Estimates, from a fitted model

# ML-estimated thermal conductivity κ [W/(m K)]; ML-estimated highest optical phonon frequency [wavenumbers]
Ge₃.₉₂Si₀.₀₈Se₉ 1.78 370
Sb₀.₀₅P₀.₉₅ (R3̄m) 6.4 493
GaF₂ 3.68 600
PdSrO2 4.96 569
AlNiAs 15.0 316
KYSe₂ (R3̄m) 3.28 198
SrLu₆Ge₇O₂₄ 3.40 910
MgTl₆Sb₂S₉ 0.422 366
AgAlS₄Zn₂ 1.75 446
Ho₂Er₂Sc₂Ge₆O₂₁ 3.11 919
Zn₃Ir₂S₇ 5.3 401
Li₂Fe₂La₂O₇ 4.08 687
In₃AsS₃ 1.66 339
CsPb₂I₅ 0.313 116
Ta₂N₀.₇₇₄Ga₀.₀₈₆ 15.6 625
Sr₄Ti₂.₆Pt₀.₄O₁₀ 2.50 775